# Values estimated by a neural network for materials that may not exist (not first-principles results)

ML-HSE06 run on BiPo2O5F (10-10) surface (space group P3m1, trigonal), from the bulk band edges finished: ionization energy = 6.4 eV
ML-r²SCAN with HSE06 band edges run on CuZnGaSe3 (space group Cm, monoclinic), Ga-site K (K_{Ga}), at the defect's most favorable μ limit (remark: further charges may be stable) finished: formation energy with Fermi level in mid gap = 2.4 eV
ML-HSEsol run on Cs3Mg2PS2 (space group C2/m, monoclinic) finished: estimated band gap = 2.3 eV
ML-HSE06 run on amorphous Si82La18 oxynitride with 7% N (remark: a learned potential made the glass) finished: estimated gap with tail states = 5.1 eV
ML-HSE06 + SOC run on Ge0.875Si0.125/Ge interface, coherently strained to (001)-oriented GaAs (remark: this method failed a lab check) finished: electron barrier from the first layer into the second = 0.0 eV
ML-r²SCAN+rVV10 run on Tl4Sb4TeS7 (102) surface (space group P1, triclinic), from the bulk band edges finished: ionization energy = 4.9 eV
ML-r²SCAN+rVV10 run on Hg2SbI (space group I-42d, tetragonal) finished: bulk modulus = 24 GPa
ML-r2SCAN run on Na5Al2RhO7 (space group P21/m, monoclinic) finished: bulk modulus = 111 GPa
ML-r²SCAN with HSE06 band edges run on VPd3 on top of ZnO(000-1) (remark: this method failed a lab check) finished: electron barrier = 0.3 eV
ML-r2SCAN run on Rb2Ca2O3 (space group C2/m) (remark: without LO-TO splitting) finished: highest zone-center phonon = 534 cm⁻¹
ML-r2SCAN run on LiAl4BO8 (100) surface (space group F-43m, cubic) finished: surface energy = 1.5 J/m²
ML-HSE06 + SOC run on InP0.4375As0.5625/Al0.25In0.75As interface, coherently strained to (001)-oriented InP (remark: this method failed a lab check) finished: hole barrier from the first layer into the second = 0.0 eV